ML-r2SCAN+D4 predicts that cupric sulfide (R-3m, #166) has a bulk modulus B of 69 GPa.

ML-DFT-r2SCAN predicts that the (0001) surface plane of scandium zirconium nitride Sc3ZrN (P3m1, #156) has a surface energy σ of 1.41 J/m².

ML-HSE06 with spin–orbit coupling predicts that In0.875Ga0.125As/Hg0.625Cd0.375S0.25Se0.75 on GaSb(001) (remark: this method failed a lab check) has a CBO (Hg0.625Cd0.375S0.25Se0.75 relative to In0.875Ga0.125As) of -0.26 eV.

ML-DFT-r2SCAN gives a neutral vacancy on the S sublattice in Na2Ba3HgSb2S2 (P-3m1, #164) (sulfur chemical potential at its upper limit) a defect formation enthalpy ΔHf of 4.97 eV.